Predictions of a model fitted to DFT for real and hypothetical materials:

[ML-r2SCAN] Pd₂Y₈Zn (space group C2/m, no. 12): elastic stiffness constant C66 = 26.7 GPa
[ML-r2SCAN] Hf₅Mo₂Ta (space group I4/mmm, no. 139): elastic stiffness constant C66 = 44.4 GPa
[ML-r2SCAN] VIr4Ga3 (space group I4/mmm): elastic stiffness constant C66 = 131.0 GPa
[ML-r2SCAN] Y2GePd9 (space group P4/mmm): elastic stiffness constant C66 = 67.9 GPa
[ML-r²SCAN+rVV10] barium nickelate (BaNiO₃) (space group Cmm2, no. 35): elastic stiffness constant C66 = 33.1 GPa
[ML-r2SCAN] KO₃RbTi (space group C2/c, no. 15): elastic stiffness constant C66 = 16.9 GPa
[ML-r2SCAN] CaPdIn5 (space group P4/mmm): elastic stiffness constant C66 = 22.8 GPa
[ML-r2SCAN] Ge₂Pd₇Zr (space group I4/mmm, no. 139): elastic stiffness constant C66 = 85.0 GPa